Estimates for ideal, clean interfaces

Task: estimate the ML-estimated r2SCAN+rVV10 result for Pm-3m MgAg(100) on C2/c LiTa3O8(110) (remark: this method failed a lab check: work of separation).
Answer: work of separation per unit area 0.98 J m⁻²

Task: estimate the ML-estimated r2SCAN+rVV10 result for P2<sub>1</sub>/c Ag<sub>2</sub>SiS<sub>3</sub>(001) covered by I4/mcm Hf<sub>2</sub>Si(001) (remark: this method failed a lab check: work of separation).
Answer: work of separation per unit area 2.69 J m⁻²

Q: What does ML-estimated r2SCAN+rVV10 give for Pnma NdRhO<sub>3</sub>(100) covered by Fd-3m LuIr<sub>2</sub>(110) (remark: this method failed a lab check: work of separation)?
A: The work of separation per unit area is 3.96 J m⁻².

Q: What does ML-estimated r2SCAN+rVV10 give for I-43d Y<sub>2</sub>C<sub>3</sub>(100) covered by P4/mmm Ba<sub>2</sub>Nb<sub>5</sub>O<sub>9</sub>(001)?
A: The work of separation per unit area is 1.94 J m⁻².

Task: estimate the ML-estimated r2SCAN+rVV10 result for P2<sub>1</sub>/c MoO<sub>2</sub>(10-1) covered by Pm-3m ScPt(110).
Answer: work of separation per unit area 2.81 J m⁻²

Q: What does ML-estimated r2SCAN+rVV10 give for Pnma Bi<sub>2</sub>S<sub>3</sub>(100) covered by I4/mmm K<sub>2</sub>HgO<sub>2</sub>(001)?
A: The work of separation per unit area is 0.26 J m⁻².

Q: What does ML-estimated r2SCAN+rVV10 give for Pm-3m UO3(100) on C2/c Ba2ZnO3(001)?
A: The work of separation per unit area is 1.66 J m⁻².

Task: estimate the ML-estimated r2SCAN+rVV10 result for Pnnm CrB4(001) on Fm-3m Pb(100).
Answer: work of separation per unit area 1.86 J m⁻²

Task: estimate the ML-estimated r2SCAN+rVV10 result for P6<sub>3</sub>/mmc Mg(10-11) covered by Fm-3m TiN(100).
Answer: work of separation per unit area 1.59 J m⁻²

Task: estimate the ML-estimated r2SCAN+rVV10 result for P2<sub>1</sub>/m PbTi<sub>3</sub>O<sub>7</sub>(001) covered by C2/c ZrMo<sub>2</sub>O<sub>8</sub>(20-1).
Answer: work of separation per unit area 1.33 J m⁻²

Q: What does ML-estimated r2SCAN+rVV10 give for I4/mmm NbPd<sub>3</sub>(112) covered by Fm-3m InTe(111)?
A: The work of separation per unit area is 2.13 J m⁻².

Q: What does ML-estimated r2SCAN+rVV10 give for P6<sub>3</sub>/mmc AuSn(0001) covered by C2/m NbTe<sub>2</sub>(20-1)?
A: The work of separation per unit area is 0.89 J m⁻².